Compound, Symmetry, Case, Functional, Remark, Result
RbScHf2O6, R-3, -, ML-PBE0, without LO-TO splitting, highest-frequency Γ mode without LO–TO splitting 704 1/cm
a-ZrO₂ covered by crystalline HfNbN₂, -, -, ML-r2SCAN, a learned potential made the glass; this method failed a lab check, "Φm,eff 3.82 eV"
"amorphous TiO₂–Nb₂O₅–TeO₂–Ta₂O₅ (64.7 mol% TiO₂, 12.4 mol% Nb₂O₅, 17.6 mol% TeO₂, 5.3 mol% Ta₂O₅)", -, -, ML-r²SCAN+rVV10, a learned potential made the glass, density 4.76 g/cc
Zr15WO9N16, R3, C on N's site, ML-HSE06, further charges may be stable, ε(0/+) − Ev 0.88 eV
BiAl₃Te₆(31̄2̄1) slab, "P3̄1c, trigonal", -, ML-r²SCAN+rVV10, -, E_vac − E_VBM 5.57 eV
Sr₃HfZnFe₂O₁₁(0001) slab, "R3̄, rhombohedral", from the bulk band edges, ML-HSE06, -, E_vac − E_VBM 6.11 eV
Sr₂MgAlN₃, "P2₁/c, monoclinic", temperature: 300, ML-r2SCAN, -, direction-averaged phonon thermal conductivity of the isotopically pure crystal at room temperature from the Boltzmann transport equation with r2SCAN 4.6 W/m-K
Cs₂NaLuBi₂, "Ibam, orthorhombic", -, ML-r²SCAN+rVV10, -, modulus of elasticity in shear 9.0 GPa